{"compound": "In0.0625Al0.9375P/Al0.5Ga0.5As0.25P0.75 on GaAs(001)", "method": "ML-HSE06 + SOC", "remark": "this method failed a lab check", "valence-band offset (In0.0625Al0.9375P minus Al0.5Ga0.5As0.25P0.75) [eV]": -0.37}
{"compound": "AuHo4In12", "space_group": "Im-3m", "method": "ML-r2SCAN", "compression modulus [GPa]": 67}
{"compound": "AsIO22Si9", "space_group": "P-6", "method": "ML-r2SCAN", "CBM effective mass [m_0]": 2.30}
{"compound": "ordered Ba7GeAu2Br2.5Cl0.5", "space_group": "P-6m2", "method": "ML-r²SCAN+rVV10", "plasma frequency [eV]": 0.94}